Estimates, from a fitted model

Table. ML-estimated band gap [eV].
VNO, 1.30
HgAl2O4, 3.63
K4SO5, 4.93
MgLa2BaS5, 2.93
Sn2In3Gd3Ba6S17, 2.60
Al0.01In0.99S, 1.92
Ag2Tl2Cs2GeTe7, 0.62
Na4TbS7, 2.36
LaN2BrO, 4.36
MgGe0.97Sn0.03N2, 4.01
Zn0.15Mn0.85Ga2Se4, 2.52
GdH6N2Cl3, 5.24
K0.6Cs0.4Cl, 8.23
WO0.9F2.1, 1.35
AlLaZnO4 [R-3m], 4.79
Sr4V2S6O21, 2.79
CuC0.99S0.99N0.99Br0.01, 3.84
Cu1.01Al0.99Se1.9, 2.66
Si0.1TePb0.9, 0.37
SmCsGeS4, 3.21
RbGeBi3Te7, 0.19
Li1.74Cu0.06S [R-3m, No. 166], 3.10
TlCeTeSe, 1.29
Nd0.08Ni0.92S2, 0.57